Estimates, from a fitted model

Columns: ML-estimated Debye temperature [K]; ML-estimated volume per atom [Å³]; ML-estimated Young's modulus [GPa]; ML-estimated room-temperature thermal conductivity [W/(m K)]; ML-estimated enthalpy of formation ΔH_f [eV/atom]
Ni$_2$GeN$_4$ = 580 10.07 230 16 0.05
NiAgSb$_{0.2}$As$_{0.8}$ = 230 15.51 90 14 -0.13
LiFeN = 480 10.50 130 13 -0.48
MgCu2Si = 420 13.94 150 69 -0.18
ZrBe$_2$O$_4$ = 760 9.38 270 7.2 -3.4
Cs2SAs = 120 39.0 15 0.59 -0.9
LaW$_3$ = 250 19.40 180 16 0.19
Au$_{0.4}$Pd$_{0.6}$Te$_2$ = 190 25.4 64 10 -0.21